Machine-learning estimates, not calculations

Zinc-site copper paired with vanadium in an interstitial position in zinc-blende ZnS was studied in surrogate HSE06, where its binding energy of the complex for (Cu$_{Zn}$–vanadium$_{i}$)′ from Cu$_{Zn}$′ + vanadium$_{i}^{×}$ (energy released on pairing) equals 0.48 eV.
A complex of O on the F site and interstitial Cl in CaF2 (Fm-3m) was studied in estimated HSE06, where its binding energy associated with O_F(-1) + Cl_i(-1) → O_F–Cl_i(-2) equals 0.01 eV.
Within surrogate HSE06, the La_Ga-O_As pair in zinc-blende GaAs is found to have a binding energy with the Fermi level at mid-gap of 1.07 eV.
Within ML-estimated HSE06, Br on O's site next to Y on Si's site in α-quartz SiO2 is found to have a binding energy associated with Br_O(-1) + Y_Si(-1) → Br_O–Y_Si(-2) of 0.09 eV.
A complex of Cl substituting for O and Nb on the Sn site in tetragonal rutile SnO2 was studied in estimated HSE06, where its binding energy (positive if they attract) (Fermi level at mid-gap) equals -0.37 eV.
Within ML-predicted HSE06, a complex of one La atom in place of a host Ga atom and Cu at an interstitial site at nearest-neighbour separation in wurtzite GaN is found to have a Fermi-level-dependent binding energy at the valence band's top of 0.13 eV.
Mg on the Si sublattice as a nearest neighbour of Sn occupying one Si site in zircon, ZrSiO4 was studied in surrogate HSE06, where its binding energy of the complex formed via Mg_Si(+1) + Sn_Si(0) → Mg_Si–Sn_Si(+1) equals 0.27 eV.
Within ML-predicted HSE06, interstitial C next to interstitial O in diamond is found to have a binding energy of the neutral pair of 3.45 eV.
Within ML-estimated HSE06, Al on Ti's site next to Fe on Ti's site in anatase TiO2 is found to have a pair binding energy for a Fermi level at mid-gap of -0.04 eV.
Within surrogate HSE06, a nearest-neighbor pair of an extra, interstitial O atom and Al in place of one Hf atom in monoclinic HfO2 (P21/c) is found to have a stabilization energy of the pair in Al_Hf(-1) + O_i(+1) → Al_Hf–O_i(0) of 1.2 eV.
Within surrogate HSE06, substitutional Ga on the Se sublattice paired with substitutional In on the W sublattice in 2H-WSe2 is found to have a binding energy for Ga_Se(-1) + In_W(-1) → Ga_Se–In_W(-2) of -0.04 eV.
Within estimated HSE06, the nearest-neighbour pair of the Al_Si substitutional defect and F on the Si sublattice in silicon is found to have a defect-pair binding energy for Al_Si(-1) + F_Si(0) → Al_Si–F_Si(-1) of 1.5 eV.
Within ML-predicted HSE06, Sb on Al's site next to Si on Al's site in theta-Al2O3 is found to have a binding energy (positive if they attract) (between neutral defects) of 0.73 eV.
Within ML-predicted HSE06, the nearest-neighbour pair of a single Te atom replacing N and the Sn-on-Si substitution in beta-Si3N4 is found to have an energy released by the reaction Sn_Si(0) + Te_N(+1) → Sn_Si–Te_N(+1) of 0.02 eV.
Within surrogate HSE06, the vanadium interstitial next to C at the Si position in zinc-blende SiGe (chemically ordered alloy) is found to have an Eb ((C_{Si}-vanadiumᵢ)²⁺ from C_{Si}⁰ + vanadiumᵢ²⁺, energy released on pairing) of 0.26 eV.
N on As's site next to Si on Ga's site in In0.5Ga0.5As, with In and Ga in alternate (001) planes (the real alloy is mostly random) was studied in ML-predicted HSE06, where its equilibrium binding energy at the conduction band's bottom equals 0.06 eV.
A nearest-neighbor pair of a Li atom at an interstitial site and substitutional Si on the Cu sublattice in cuprite Cu2O was studied in surrogate HSE06, where its binding energy (positive if they attract) (Si_Cu(0) + Li_i(+1) → Si_Cu–Li_i(+1)) equals 0.19 eV.
A nearest-neighbor pair of sulfur substituting for antimony and oxygen on the antimony site in zinc-blende GaSb (F-43m) was studied in surrogate HSE06, where its stabilization energy of the pair in O_Sb(+1) + S_Sb(+1) → O_Sb–S_Sb(+2) equals 0.19 eV.
Mo substituting for Ga as a nearest neighbour of one B atom in place of a host Ga atom in beta-Ga2O3 (C2/m) was studied in estimated HSE06, where its binding energy (positive if they attract) (B_Ga(0) + Mo_Ga(+1) → B_Ga–Mo_Ga(+1)) equals 0.22 eV.
P on Si's site next to Ru on C's site in 4H-SiC was studied in ML-estimated HSE06, where its pair binding energy at total charge 0 equals 1.46 eV.
A complex of Ag at a Zr site and an extra, interstitial O atom in HfZrO4 (Pc) (an ordered alloy) was studied in estimated HSE06, where its binding energy (positive if they attract) (Ag_Zr(-1) + O_i(0) → Ag_Zr–O_i(-1)) equals 1.1 eV.
A complex of Mg at a Zr site and P in place of one Zr atom in m-ZrO2 was studied in ML-HSE06, where its binding energy (positive if they attract) (Mg_Zr(-2) + P_Zr(+1) → Mg_Zr–P_Zr(-1)) equals 0.86 eV.
Within ML-HSE06, the 1NN complex of the Be interstitial with W substituting for Ge in rutile GeO2 is found to have a binding energy evaluated at the valence band's top of -1.38 eV.
Within ML-estimated HSE06, a single S atom replacing Ge next to an extra Na atom between lattice sites in germanium is found to have a Fermi-level-dependent binding energy at the conduction band's bottom of 0.68 eV.